Predictions of a model fitted to DFT for materials that may not exist (not simulated directly).

- Ba3 O9 Y4 in R-3m: ML-r2SCAN (remark: without LO-TO splitting) top zone-centre optical mode 656 cm⁻¹
- amorphous Ge39S38Te18Se5: ML-r2SCAN (remark: a learned potential made the glass) static dielectric constant 13
- K2 Pd1 S2 in Ibam: ML-r2SCAN estimated E<sub>g</sub> 1.3 eV
- Li2ThGe2 in P21/m, (11-2) surface: ML-RPBE nitrogen adsorption energy calculated with the RPBE functional -0.8 eV